Estimates for ideal, clean interfaces

L12 ScRh3(111)/tetragonal ZnF2(101) / estimated r²SCAN+rVV10 (remark: this method failed a lab check: work of separation) / work of separation 1.4 J/m²
hexagonal Ti(10-11)/orthorhombic CsS(011) / estimated r²SCAN+rVV10 (remark: this method failed a lab check: work of separation) / work of separation 2.06 J/m²
cubic Ag3PO4(110)/monoclinic ScTaO4(010) / estimated r²SCAN+rVV10 / work of separation 0.96 J/m²
cubic TiW(110) [bcc (110)]/cubic ScPd3(110) / estimated r²SCAN+rVV10 / work of separation 4.33 J/m²
tetragonal Sn(100)/cubic CdS(110) / estimated r²SCAN+rVV10 (remark: this method failed a lab check: work of separation) / work of separation 0.6 J/m²
Al(111) on NiGe(011) (MnP structure) / estimated r²SCAN+rVV10 (remark: this method has passed no lab check, and failed one on pairs that react) / work of separation 1.96 J/m²
tetragonal NbAs(001)/δ-Ni2Si(100) / estimated r²SCAN+rVV10 / work of separation 4.51 J/m²
orthorhombic Nb3B4(001)/L12 CuAu3(110) / estimated r²SCAN+rVV10 / work of separation 3.84 J/m²
Pmc21 ScAlN2(100) [wurtzite (11-20)] on P3121 Se(10-10) / estimated r²SCAN+rVV10 / work of separation 0.83 J/m²
fcc Pt(100)/tetragonal Mn2Au(001) / estimated r²SCAN+rVV10 / work of separation 4.84 J/m²
R3m InSe(0001) on P-3m1 SnSe2(0001) / estimated r²SCAN+rVV10 / work of separation 0.28 J/m²
I-4 ZnGa2Te4(100) on Fm-3m NaBr(100) / estimated r²SCAN+rVV10 / work of separation 0.17 J/m²
cubic TiW(110) [bcc (110)]/tetragonal CuGaSe2(110) / estimated r²SCAN+rVV10 (remark: this method failed a lab check: work of separation) / work of separation 2.65 J/m²
cubic LaPb3(100)/rock-salt NdSb(100) / estimated r²SCAN+rVV10 / work of separation 0.97 J/m²
rhombohedral B6P(01-12)/rhombohedral Ba2BiSbO6(0001) / estimated r²SCAN+rVV10 / work of separation 1.44 J/m²
orthorhombic Ta3S2(010)/L12 VRh3(100) / estimated r²SCAN+rVV10 / work of separation 2.02 J/m²